Surrogate-model predictions

Compound, Symmetry, System, Theory, Remark, Result
HfSiO4, -, "N(i) carrying total charge -1, zircon-type", ML-predicted r2SCAN, -, migration barrier 1.21 eV
germanium, -, Sn on Ge's site next to interstitial Ge, surrogate HSE06, shallow levels aren't counted, +2/0 charge-state transition energy above the VBM 0.46 eV
monoclinic Ga2O3, -, La on Ga's site next to Si on Ga's site, ML-estimated HSE06, -, binding energy (Fermi level at the host's own trapped hole's level) -0.05 eV
monoclinic ZrO2, -, Se replacing an O atom paired with the O vacancy, ML-HSE06, shallow levels aren't counted, transition level for -1/-2 relative to the VBM 5.13 eV
hexagonal La2O3, -, nearest-neighbour pair of the C-on-O substitution and a single In atom replacing La, surrogate HSE06, -, binding energy with pair and constituents neutral 1.02 eV
wurtzite AlN, -, interstitial Al next to interstitial N, surrogate HSE06, -, binding energy for Al_i(+3) + N_i(0) → Al_i–N_i(+3) 1.18 eV
monoclinic HfO2, P21/c, indium replacing a hafnium atom next to niobium at a hafnium site, surrogate HSE06, -, binding energy evaluated at the host's own trapped hole's level -0.12 eV
β-Si3N4, -, complex of La at a site normally held by Si and one Lu atom in place of a host Si atom at nearest-neighbour separation, estimated HSE06, -, fixed-charge binding energy for La_Si(0) + Lu_Si(0) → La_Si–Lu_Si(0) 0.79 eV
2H-MoS2, P63/mmc, nearest-neighbour pair of substitutional Be on the Mo site and a single Li interstitial, ML-estimated HSE06, -, binding energy (positive if they attract) (Be_Mo(-1) + Li_i(+1) → Be_Mo–Li_i(0)) 0.79 eV
alpha-quartz SiO2, -, Sn-on-Si substitution paired with Sr on the Si sublattice at nearest-neighbour distance, ML-predicted HSE06, shallow levels aren't counted, 0/-1 thermodynamic level below the CBM 4.98 eV
SiC, P63mc, "Y migration by the vacancy mechanism, 4H, on C's site, paired with a vacancy of C, charge +3", ML-predicted r2SCAN, -, rate-limiting migration barrier 4.86 eV
2H-WS2, P63/mmc, Mo_W-Cr_i pair, estimated HSE06, shallow levels aren't counted, ε(+2/+1) − E_V 0.58 eV
alpha-Al2O3, R-3c, C_Al-F_i complex, surrogate HSE06, shallow levels aren't counted, transition level above valence band (-4/-6) 7.59 eV
zincblende SiGe, -, "substitutional Sn impurity at the Si site next to vanadium in an interstitial position, an ordered alloy", estimated DFT-HSE06, -, E_bind for (Sn_{Si}-vanadium_{i}) (q = +2) from Sn_{Si} (q = 0) + vanadium_{i} (q = +2) (> 0 is attractive) 0.12 eV
C-type Sc2O3, -, Fe on Sc's site next to a vacancy of O, ML-HSE06, shallow levels aren't counted, transition level above valence band (-1/-2) 5.21 eV
GaN, P63mc, "Re migration by the interstitial mechanism, wurtzite, charge 0", ML-predicted r2SCAN, -, rate-limiting migration barrier 1.19 eV
zinc-blende InP, F-43m, N on P's site next to a vacancy of In, estimated HSE06, -, binding energy (positive if they attract) (Fermi level at the conduction band's bottom) 0.36 eV
zircon (ZrSiO4), -, indium on the silicon site next to phosphorus in place of one silicon atom, estimated HSE06, -, fixed-charge binding energy (q = -2) 0.04 eV
rutile GeO2, -, As on O's site next to B on Ge's site, ML-predicted HSE06, -, charge-conserving binding energy for As_O(+3) + B_Ge(-1) → As_O–B_Ge(+2) 3.4 eV
α-CaF2, -, nearest-neighbour pair of Zr occupying one Ca site and the Te-on-F substitution, estimated HSE06, shallow levels aren't counted, ε(+5/+4) − E_V 1.73 eV
"crystalline InGaZnO4, with Ga and Zn ordered in rows", -, Na_i defect and one Zn atom in place of a host Ga atom on neighbouring sites, estimated HSE06, shallow levels aren't counted, ε(+1/0) − E_V 0.17 eV
silicon, -, nearest-neighbor pair of interstitial Si and a Sc atom occupying a Si site, ML-estimated HSE06, shallow levels aren't counted, ε(+1/-1) measured down from the conduction band edge 0.02 eV
anatase (TiO2), -, carbon substituting for titanium paired with antimony replacing a titanium atom, estimated HSE06, -, defect-pair binding energy for C_Ti(+1) + Sb_Ti(+1) → C_Ti–Sb_Ti(+2) 0.15 eV
diamond, -, N at a C site next to Sc on the C site, estimated HSE06, -, binding energy (positive if they attract) (N_C(-1) + Sc_C(-1) → N_C–Sc_C(-2)) 1.82 eV